## WS₂(0001) [P6₃/mmc]/ZrGeO₄(001) [I4₁/a] junction
ML-r2SCAN+rVV10 with HSE06 band edges results
ΔE_v (WS₂ relative to ZrGeO₄): 3.40 eV

## LaPO₄ (I4₁/a, tetragonal), (001) face
ML-r²SCAN results
ionisation energy: 7.12 eV